Surrogate-model predictions

compound, method, work of separation [J m-2]
LaZn5 (10-10)/NbC (100) stack, ML-r2SCAN+rVV10, 1.78
Pbcn Mo2C(101) on Im-3m Na(111), ML-r2SCAN+rVV10, 1.62